Estimates, from a fitted model

Table. ML-estimated room-temperature thermal conductivity [W/(m K)].
Br6 Cs4 Ge1 is 0.312
Ce1 S6 Tm3 is 1.35
Cd1 I1 is 0.74
Co1 P1 W1 is 10.4
C1 Mg8 Sn3 is 4.14
tellurium(II) chloride is 1.22
K3BaSr3AlF14 is 1.26
Ba1 Cu1 Ge2 O6 is 2.70
Y$_{0.9}$Eu$_{0.1}$BO$_3$ is 5.6
YNi$_{0.9}$Pt$_{0.1}$Sb is 2.25
CeH6CAs2O8 is 1.69
Rb2InSi2 (Pnma) is 0.91
Ga1 S5 Sc1 Sr2 is 1.33
monoclinic Er$_{1.92}$Yb$_{0.08}$Ge$_2$O$_7$ (C2/m) is 4.28
B1 Co1 Ru2 is 18.1
MgTiN1.8P0.2Yb0.02O0.03 (Pna21) is 5.3
Ag3 K1 O2 is 1.02
As3 Ni3 Rb2 is 13.4
Al1 As6 Cd1 Ce1 Ga3 is 2.53
Ag2 Fe2 Tb2 Te7 is 0.74
As1 Bi4 F1 O8 is 0.95
Ba1 Cr2 Te4 is 1.13
B3 Cu4 Er1 O10 is 3.11
GaN0.8Sb0.2 is 15.4